monoclinic Pt₂Tc₂AlSr₆O₁₅ (No. 12) / ML-HSE06 hybrid DFT / estimated energy band gap: 1.36 eV
rhombohedral CrZr₃In₃S₈ (No. 166) / ML-HSE06 hybrid DFT / estimated energy band gap: 0.00 eV
monoclinic CrLiGeS₃ (No. 11) / ML-HSE06 hybrid DFT / estimated energy band gap: 1.58 eV
rhombohedral Li₃Na₂RbBr₃Cl₃ (No. 160) / ML-HSE06 hybrid DFT / estimated energy band gap: 5.62 eV
monoclinic IrRh₂Se₆ (No. 12) / ML-HSE06 hybrid DFT / estimated energy band gap: 0.00 eV
monoclinic Sn₃ZnRa₂Br₁₂ (No. 12) / ML-HSE06 hybrid DFT / estimated energy band gap: 2.93 eV
rhombohedral NbK₃As₆ (No. 148) / ML-HSE06 hybrid DFT / estimated energy band gap: 1.18 eV
ScSeO4 (Pc) / ML-HSE06 hybrid DFT / estimated energy band gap: 5.11 eV
rhombohedral PbSiO₃ (No. 148) / ML-HSE06 hybrid DFT / estimated energy band gap: 3.94 eV
monoclinic Zn₂Be₃Mg₂Se₇ (No. 5) / ML-HSE06 hybrid DFT / estimated energy band gap: 3.61 eV
Cs5As6F (P-6m2) / ML-HSE06 hybrid DFT / estimated energy band gap: 1.33 eV
trigonal ZnBa₃Sb₂O₉ (No. 164) / ML-HSE06 hybrid DFT / estimated energy band gap: 1.75 eV
LiPrS2 (R3m) / ML-HSE06 hybrid DFT (remark: 4f levels left out) / estimated energy band gap: 2.74 eV
inverse weberite MnGaF₅·2H₂O / ML-HSE06 hybrid DFT / estimated energy band gap: 5.03 eV
Fe4Ni2WSi (P1) / ML-HSE06 hybrid DFT / estimated energy band gap: 0.00 eV
monoclinic Sc₂BiTl₃Te₆ (No. 12) / ML-HSE06 hybrid DFT / estimated energy band gap: 0.61 eV